Surrogate-model predictions:

Tl₂Au₂Zr₂Se₆ (C2/m, monoclinic) by ML-r²SCAN -> predicted band gap 0.60 eV